- ScTiBr7 (P21/c): ML-r²SCAN+SOC spin splitting of the valence band 0.00 meV
- Ga4SO3F4 (P3m1): ML-r²SCAN+SOC spin splitting of the valence band 0.06 meV
- tetragonal CrGaTe3 (No. 78): ML-r²SCAN+SOC spin splitting of the valence band 6.03 meV
- triclinic Na2S2O5 (No. 1): ML-r²SCAN+SOC spin splitting of the valence band 0.01 meV
- K4LiBe2H9 (I4/mcm): ML-r²SCAN+SOC spin splitting of the valence band 0.00 meV
- trigonal Ba3Zr2GeO9 (No. 164): ML-r²SCAN+SOC spin splitting of the valence band 0.00 meV
- monoclinic BiMo2Pb3AuO11 (No. 12): ML-r²SCAN+SOC spin splitting of the valence band 0.00 meV
- orthorhombic Ga2InN3 (No. 44): ML-r²SCAN+SOC spin splitting of the valence band 0.03 meV